Machine-learning estimates, not calculations

| formula | theory | remark | W_sep [J/m^2] |
|---|---|---|---|
| MgSiN2 (010) [Pna2_1]/MgTi2O5 (110) [Cmcm] interface | estimated r²SCAN+rVV10 | - | 2.15 |
| LaMg (110) [Pm-3m]/Si2N2O (100) [Cmc2_1] interface | estimated r²SCAN+rVV10 | this method failed a lab check: work of separation | 3.59 |
| RuAl (100) [Pm-3m]/Ti2O (10-10) [P-3m1] interface | estimated r²SCAN+rVV10 | - | 6.81 |
| WSi2 (110) [I4/mmm]/SnSb2Te4 (0001) [R-3m] interface | estimated r²SCAN+rVV10 | this method failed a lab check: work of separation | 1.55 |
| R-3m B(10-11) on R-3m Bi2Te2Se(0001) | estimated r²SCAN+rVV10 | - | 1.49 |
| R-3m Bi(0001) on I4/mmm Bi2O2Te(101) | estimated r²SCAN+rVV10 | this method failed a lab check: work of separation | 0.35 |
| ThN (100) [Fm-3m]/Sr2Sn (100) [Pnma] interface | estimated r²SCAN+rVV10 | this method failed a lab check: work of separation | 0.92 |
| MoP2 (021) [Cmc2_1]/TiSi2 (111) [Fddd] interface | estimated r²SCAN+rVV10 | - | 2.39 |
| Nb3Sn (100) [Pm-3n]/Ag (111) [Fm-3m] interface | estimated r²SCAN+rVV10 | - | 2.3 |
| SrHg (110) [Pm-3m]/MgAl2O4 (110) [Fd-3m] interface | estimated r²SCAN+rVV10 | this method failed a lab check: work of separation | 1.17 |
| LiGa (111) [Fd-3m]/PtTe (0001) [R-3m] interface | estimated r²SCAN+rVV10 | - | 0.83 |
| InP (100) [F-43m]/CdSe (110) [F-43m] interface | estimated r²SCAN+rVV10 | - | 0.67 |